Estimates, from a fitted model

Columns: ML-estimated energy of formation [eV/atom]; ML-estimated average atomic volume [Å³]
Na2Te3: -0.62 32
Sm3Ca2Br13: -2.3 30
Gd3MnI3O13: -2.0 14.9
P0.9108As0.0092Sb0.92Se4: -0.16 27
Mn3Ga2(SiO4)3: -2.7 10.2
KNdSn2F8: -3.1 16.6
Se5Ti3: -1.3 21
Sr3W2N6: -1.0 15.3